Estimates, from a fitted model

# ML-estimated lattice parameter a [Å]; ML-estimated highest zone-center phonon frequency [THz]; ML-estimated average volume per atom [Å³]; ML-estimated formation enthalpy [eV/at.]
Y0.2In1.8O3 (Ia-3), 10.32 20 13.00 -2.1
Hf0.92Ta0.08C (Fm-3m), 4.881 17 12.66 -1.1
NdMgO2 (R-3m), 3.793 14 12.92 -3.1
Si2Ag2NiRh5 (P4/mbm), 5.802 10 13.69 -0.44
Ce2Co0.97Ru0.03In8 (P4/mmm), 4.616 5.9 24.0 -0.41
SrGe3Au (I4mm), 4.568 6.4 21.3 -0.41
TmSeF (P4/nmm), 4.053 11 19.70 -3.1
CeReI (P-3m1), 5.188 6.9 29.2 -0.78
Cr3Al (Pm-3n), 4.655 11 12.51 -0.15
FeNiZr (F-43m), 6.54 8.8 14.63 -0.36
Pd1.7Mn1.3Si (Fm-3m), 7.81 9.2 14.51 -0.54
CsMn(WO4)2 (P-3m1), 6.159 31 18.05 -2.2
EuInAl2 (Fm-3m), 5.451 7.7 23.0 -0.41
LaTl2.7F0.3 (Pm-3m), 5.763 4.4 27.4 -0.64
Ag2EuB2 (I4/mmm), 4.162 20 16.41 -0.13
PbK2Cl6 (Fm-3m), 9.86 8.7 28.6 -1.5
GeS1.6O0.4 (Pa-3), 7.20 24 22.9 -0.69
Zn3Hf3Ge (Fd-3m), 9.99 8.7 17.34 -0.49
Bi4Mg2Ag10S13 (I-43m), 9.24 11 21.8 -0.38
Nb2.85Cu1.005Pb0.15S6 (P6322), 6.65 13 18.27 -1.1
Mn0.4Pt3.6 (Pm-3m), 6.45 6.1 14.97 -0.15
OsY6Sb2 (P-62m), 8.29 5.6 26.9 -0.74
Sn6Fe6Tm (P6/mmm), 5.514 8.3 16.94 -0.14
Sr1.83Ba0.17CoO2Cu2S2 (I4/mmm), 3.972 16 15.89 -1.6